Machine-learning estimates, not calculations

ML-r2SCAN+rVV10 run on P6/mmm NbB2(0001) on Pn-3m SiC2N4(111) (remark: this method failed a lab check: work of separation) finished: work of separation (WoS) = 2.16 J m-2